Values estimated by a neural network for real and hypothetical materials (not first-principles results):

According to ML-r2SCAN+rVV10, the (100) face of LiMg3BiTe2 [Pmn21] (from the bulk band edges) has an E_vac − E_VBM of 5.00 eV.
At the ML-HSE06 level, the (110) face of BeHg3S4 [P-43m] (from the bulk band edges) shows an E_vac − E_VBM of 6.38 eV.
At the ML-r2SCAN level, the (101) face of Sr3Pu2O7 [Ccce] (from the bulk band edges) shows an E_vac − E_VBM of 3.45 eV.
According to ML-r2SCAN+U, the (11-20) surface of Ca3BiCoO6 [R-3c] (from the bulk band edges) has an E_vac − E_VBM of 3.67 eV.
According to ML-r2SCAN, the (100) face of GaOF [P21/c] (from the bulk band edges) has an E_vac − E_VBM of 8.84 eV.
According to ML-HSE06, the (010) face of Ba2Ga2Se5 [C2/c] (from the bulk band edges) has an E_vac − E_VBM of 5.14 eV.
According to ML-HSE06, the (010) surface of Cs3GaGe2O7 [C2/c] (from the bulk band edges) has an E_vac − E_VBM of 5.23 eV.
According to ML-HSE06, the (100) face of SrHgSbF [P4/nmm] (from the bulk band edges) has an E_vac − E_VBM of 3.64 eV.
At the ML-r2SCAN level, the (100) face of Bi2Ga2B2O9 [Pbam] (from the bulk band edges) shows an E_vac − E_VBM of 5.52 eV.
According to ML-HSE06, the (100) surface of RbNaBr2 [Cmcm] (from the bulk band edges) has an E_vac − E_VBM of 6.73 eV.
According to ML-HSE06, the (02-21) face of Rb3RuO5 [P3121] (from the bulk band edges) has an E_vac − E_VBM of 4.56 eV.
At the ML-r2SCAN level, the (100) surface of K3W2N5 [I41] (from the bulk band edges) shows an E_vac − E_VBM of 3.61 eV.
According to ML-HSE06, the (001) surface of Gd7AlCl8O8 [P4/nmm] (from the bulk band edges) has an E_vac − E_VBM of 8.24 eV.
According to ML-r2SCAN, the (100) face of mullite-type Bi2Ga4O9 (from the bulk band edges) has an E_vac − E_VBM of 5.34 eV.
According to ML-r2SCAN+rVV10, the (100) surface of Li2HfTe3 [C2/m] (from the bulk band edges) has an E_vac − E_VBM of 4.39 eV.
At the ML-r2SCAN level, the (100) surface of Sr3Bi2(NbO4)4 [C2/c] (from the bulk band edges) shows an E_vac − E_VBM of 5.51 eV.
According to ML-HSE06, the (010) face of Zn2WO5 [Cmcm] (from the bulk band edges) has an E_vac − E_VBM of 8.08 eV.
At the ML-HSE06 level, the (211) surface of Ba4CuNb3O12 [Im-3m] (from the bulk band edges) shows an E_vac − E_VBM of 4.14 eV.
According to ML-r2SCAN, the (101) face of ST12 Si (from the bulk band edges) has an E_vac − E_VBM of 5.33 eV.
At the ML-r2SCAN+U level, the (11-2) surface of Mn2Ti2O7 [C2/m] (from the bulk band edges) shows an E_vac − E_VBM of 6.45 eV.
According to ML-r2SCAN+rVV10, the (110) surface of Tl2PtCl6 [Fm-3m] (from the bulk band edges) has an E_vac − E_VBM of 7.31 eV.
According to ML-r2SCAN, the (120) face of Zn2InNbN4 [Pmn21] (from the bulk band edges) has an E_vac − E_VBM of 5.51 eV.
At the ML-HSE06 level, the (10-1) face of K3VO4 [C2/c] (from the bulk band edges) shows an E_vac − E_VBM of 5.47 eV.
According to ML-r2SCAN+rVV10, the (100) face of Bi2OS2 [C2/m] (from the bulk band edges) has an E_vac − E_VBM of 5.43 eV.
At the ML-HSE06 level, the (10-2) surface of SrHfSiO5 [C2/c] (from the bulk band edges) shows an E_vac − E_VBM of 7.78 eV.
According to ML-HSE06, the (10-1) face of YBe3Cd12CuTe17 [P-1] (from the bulk band edges) has an E_vac − E_VBM of 5.47 eV.
At the ML-r2SCAN level, the (100) surface of Ag2SbO2(PO4) [C2/m] (from the bulk band edges) shows an E_vac − E_VBM of 6.29 eV.
According to ML-r2SCAN, the (20-21) face of BaCO3 [P63/mmc] (from the bulk band edges) has an E_vac − E_VBM of 5.27 eV.
According to ML-r2SCAN, the (001) surface of Na2S2O7 [P-1] (from the bulk band edges) has an E_vac − E_VBM of 7.97 eV.
At the ML-r2SCAN+rVV10 level, the (20-1) face of SrGaOsO5 [C2/c] (from the bulk band edges) shows an E_vac − E_VBM of 5.27 eV.
According to ML-r2SCAN, the (101) face of tetragonal double perovskite Sr2ZnWO6 (from the bulk band edges) has an E_vac − E_VBM of 5.11 eV.
At the ML-HSE06 level, the (100) face of InAsO4 [I41/a] (from the bulk band edges) shows an E_vac − E_VBM of 9.36 eV.